Estimated by a model fitted to DFT

Task: estimate the ML-HSE06 result for the silicon–iron complex (Si<sub>Hf</sub>–Fe<sub>i</sub>) in polar orthorhombic hafnium oxide (Pca2<sub>1</sub>).
Answer: association energy (Fermi level in the middle of the gap, energy released on pairing) 1.11 eV

Task: estimate the ML-estimated HSE06 result for the carbon–fluorine complex (C<sub>i</sub>–F<sub>i</sub>) in wurtzite gallium nitride (P6<sub>3</sub>mc).
Answer: association energy (Fermi level in the middle of the gap, energy released on pairing) 1.81 eV

Q: What does estimated HSE06 give for Ag on Zr's site next to Cl on O's site in monoclinic ZrO2 (P21/c)?
A: The association energy (Fermi level at the host's own trapped hole's level, energy released on pairing) is 1.34 eV.

Q: What does surrogate HSE06 give for the gallium–hafnium complex (Ga<sub>Si</sub>–Hf<sub>Si</sub>) in 4H-silicon carbide?
A: The association energy ((Ga<sub>Si</sub>-Hf<sub>Si</sub>)[-] formed from Ga<sub>Si</sub>[-] + Hf<sub>Si</sub>[0], energy released on pairing) is 0.01 eV.

Task: estimate the estimated HSE06 result for the magnesium–oxygen complex (Mg<sub>Si</sub>–O<sub>Si</sub>) in diamond cubic silicon.
Answer: association energy (neutral defects, energy released on pairing) 3.41 eV

Q: What does ML-predicted HSE06 give for the titanium–yttrium complex (Ti<sub>B</sub>–Y<sub>B</sub>) in h-boron nitride (P6<sub>3</sub>/mmc)?
A: The association energy (neutral defects, energy released on pairing) is 0.74 eV.

Task: estimate the ML-HSE06 result for Be on Al's site next to Be on Al's site in alpha-Al2O3 (R-3c).
Answer: association energy ((Be<sub>Al</sub>-Be<sub>Al</sub>)[-] formed from Be<sub>Al</sub>[-] + Be<sub>Al</sub>[0], energy released on pairing) 0.37 eV